At the ML-r2SCAN level, Nd2O2Te (space group P-3m1) (remark: 4f levels left out) shows an estimated least direct gap slope with log volume of -2.3 eV.
According to ML-r2SCAN+rVV10, Br$_2$H$_{18}$N$_2$O$_2$Si$_{14}$ (space group No. 2) has an estimated least direct gap slope with log volume of 1.1 eV.
At the ML-r2SCAN level, La$_5$LiS$_8$ (space group No. 82) shows an estimated least direct gap slope with log volume of 1.2 eV.
According to ML-r2SCAN, As$_2$CaO$_8$Zr (space group No. 12) has an estimated least direct gap slope with log volume of -0.4 eV.
At the ML-r2SCAN level, GaSnSbO6 (space group P-31c) shows an estimated least direct gap slope with log volume of -10.7 eV.
According to ML-r2SCAN, Al$_4$BaO$_{16}$Si$_3$SrZr (space group No. 107) has an estimated least direct gap slope with log volume of -2.7 eV.
At the ML-r2SCAN+rVV10 level, CsCuSe$_4$ (space group No. 19) shows an estimated least direct gap slope with log volume of 0.4 eV.
At the ML-r2SCAN+U level, Al$_4$O$_{24}$SeTe$_3$Zn$_4$ (space group No. 149) shows an estimated least direct gap slope with log volume of -4.3 eV.
According to ML-r2SCAN, K$_3$LiSn$_4$ (space group No. 14) has an estimated least direct gap slope with log volume of 0.2 eV.
According to ML-r2SCAN+U, Cu$_2$NaO$_4$ (space group No. 61) has an estimated least direct gap slope with log volume of 0.4 eV.
At the ML-r2SCAN level, B$_3$BiO$_{13}$Sc$_2$Zn$_4$ (space group No. 160) shows an estimated least direct gap slope with log volume of -2.0 eV.